Surrogate-model predictions

According to surrogate r2SCAN+rVV10, InN(10-10) covered by BaTe2(101) has a work per unit area to separate the interface into two free surfaces of 1.46 J/m2.
According to surrogate r2SCAN+rVV10, Ti2AlC(0001) covered by ScB12(111) has a work per unit area to separate the interface into two free surfaces of 8.41 J/m2.
According to surrogate r2SCAN+rVV10, MoN(10-11) covered by PdHg(110) has a work per unit area to separate the interface into two free surfaces of 2.22 J/m2.
At the surrogate r2SCAN+rVV10 level, ZrGeTe4(010) covered by Ag(110) (remark: this method failed a lab check: work of separation) shows a work per unit area to separate the interface into two free surfaces of 0.76 J/m2.
At the surrogate r2SCAN+rVV10 level, Cu(111) covered by TaNi3(001) shows a work per unit area to separate the interface into two free surfaces of 4.1 J/m2.
At the surrogate r2SCAN+rVV10 level, RuAs2(010) covered by SnO2(101) shows a work per unit area to separate the interface into two free surfaces of 1.43 J/m2.
At the surrogate r2SCAN+rVV10 level, the MgTiO3(10−14)/Rh(111) interface (remark: this method failed a lab check: a work of adhesion's change between two substrates) shows a reversible work per unit area to separate the interface into two free surfaces of 1.2 J/m2.
According to surrogate r2SCAN+rVV10, BaNiO3(10-10) covered by BaAg2(011) (remark: this method failed a lab check: work of separation) has a work per unit area to separate the interface into two free surfaces of 1.81 J/m2.
According to surrogate r2SCAN+rVV10, P63/mmc Cd(0001) on P4/nmm ZrS(001) has a work per unit area to separate the interface into two free surfaces of 0.6 J/m2.
At the surrogate r2SCAN+rVV10 level, FePt(101) covered by TaAs(001) shows a work per unit area to separate the interface into two free surfaces of 4.91 J/m2.
At the surrogate r2SCAN+rVV10 level, P6/mmm YCu5(0001) on P63/mmc Tl(0001) shows a work per unit area to separate the interface into two free surfaces of 1.75 J/m2.
At the surrogate r2SCAN+rVV10 level, Ca3Ti2O7(110) covered by GdScO3(110) shows a work per unit area to separate the interface into two free surfaces of 2.42 J/m2.